| Compound | Functional | Interfacial dipole shift [eV] |
|---|---|---|
| SnO2 (100) covered by Sn (100) | ML-r2SCAN+rVV10 | -1.93 |
| BaMg2Sb2 (0001) covered by Ag2ZnSiS4 (010) | ML-r2SCAN+rVV10 | 1.02 |
| I41/amd Sn(101) on P4/nmm Ba2OTe(001) | ML-r2SCAN+rVV10 | 1.26 |
| Ge (110) covered by SnO2 (100), coincidence cell 2 | ML-r2SCAN+rVV10 | 1.22 |
| BP (110) covered by NdHg (100) | ML-r2SCAN+rVV10 | -2.24 |
| hexagonal CdS (10-10) covered by YGa2 (10-11) | ML-r2SCAN+rVV10 | -0.65 |
| P63/mmc Zn(0001) on Pmc21 ScAlN2(100) [wurtzite (11-20)] | ML-r2SCAN+rVV10 | 1.37 |
| Cu3VS4 (100) covered by ScNiSb (110) | ML-r2SCAN+rVV10 | -0.10 |
| R-3m CdCl2(0001) on Pnnm CuSe2(101) | ML-r2SCAN+rVV10 | -0.08 |
| NaBr (110) covered by CsAuCl3 (001) | ML-r2SCAN+rVV10 | -0.78 |
| LaTaO4 (001) covered by monoclinic MoO2 (10-1) | ML-r2SCAN+rVV10 | 1.20 |
| CrCl3 (0001) covered by HfIr3 (100) | ML-r2SCAN+rVV10 | -0.32 |
| CuGaS2 (110) covered by LiZnN (110) | ML-r2SCAN+rVV10 | -1.79 |
| cubic ZrO2 (111) covered by SrAgP (10-10) | ML-r2SCAN+rVV10 | 0.03 |
| ZnSnO3 (11-20) covered by Ca2SnO4 (101) | ML-r2SCAN+rVV10 | -2.02 |
| InVO4 (010) covered by GaP (110) | ML-r2SCAN+rVV10 | -1.38 |
| tetragonal BaTiO3 (110) covered by Y2C (10-14) | ML-r2SCAN+rVV10 | -0.76 |
| NaCl (110) covered by Nb2AlC (0001), coincidence cell 2 | ML-r2SCAN+rVV10 | 2.58 |
| MgAl2O4 (100) covered by Ge (100), coincidence cell 2 | ML-r2SCAN+rVV10 | -0.68 |
| R-3m CuAlO2(01-12) on Pnma CaTiO3(100), fit 2 | ML-r2SCAN+rVV10 | 0.76 |
| B6As (10-11) covered by PdCu3 (100) | ML-r2SCAN+rVV10 | -0.80 |
| WSe2 (0001) covered by CaSe (100) | ML-r2SCAN+rVV10 | -0.06 |
| MgGeAs2 (100) covered by InGaSb2 (100) [zincblende (110)] | ML-r2SCAN+rVV10 | -0.08 |
| 4H SiC(11-20) on P63/mmc WS2(0001) | ML-r2SCAN+rVV10 | 0.37 |
| LiZnN (110) covered by RbCl (100), coincidence cell 3 | ML-r2SCAN+rVV10 | -1.31 |
| P4/nmm SnO(001) on Cmcm Ta3N5(001), fit 2 | ML-r2SCAN+rVV10 | -0.41 |
| Zn2SnO4 (010) [spinel (110)] covered by CuBr (100) | ML-r2SCAN+rVV10 | 0.50 |
| SrTiO3 (100) covered by SrGa4 (101) | ML-r2SCAN+rVV10 | -0.66 |
| Sr2Si (001) covered by Ag3PO4 (100) | ML-r2SCAN+rVV10 | 2.74 |
| La2O2Se (01-11) covered by Bi2Te3 (0001) | ML-r2SCAN+rVV10 | 0.21 |
| ZrS2 (0001) covered by ZnGa2O4 (110) | ML-r2SCAN+rVV10 | 0.24 |
| SiC (100) (F-43m) covered by FePd (101) | ML-r2SCAN+rVV10 | -1.61 |